Machine-learning estimates for possibly hypothetical materials (not simulated directly)

We ran ML-r2SCAN on H3La3O7Zn (space group P2_1/c) and found that its predicted least direct gap is 3.97 eV.

We ran ML-r2SCAN on CaF2Sn2Te4 (space group C2/m) and found that its predicted least direct gap is 0.65 eV.